Calculated results with some random noise added

crystal	space group	system	functional	remark	result
tungstenite (WS2)	P63/mmc	Cl_S-Re_W complex	approximate HSE06	at or just beyond a band edge in HSE06	charge transition level (+2/+1) below the conduction band minimum 1.42 eV
monoclinic HfO2	-	substitutional Ta on the Hf sublattice beside N replacing an O atom	approximate HSE06	N_O–Ta_Hf(+6) has rearranged away from the named sites; N_O–Ta_Hf(+6) may not be converged; the host may rearrange around N_O–Ta_Hf(+5)	transition level below conduction band (+6/+5) 5.32 eV
m-ZrO2	-	substitutional niobium on the zirconium sublattice	approximate HSE06	-	+1/0 thermodynamic level below the CBM 1.94 eV
cubic BN	-	nearest-neighbour configuration of Mg on the B sublattice and the V_B defect	approximate HSE06	Mg_B–v_B(-4) may not be converged; Mg_B–v_B can rearrange into a lower defect	energy of the -3/-4 transition below the conduction band bottom 0.59 eV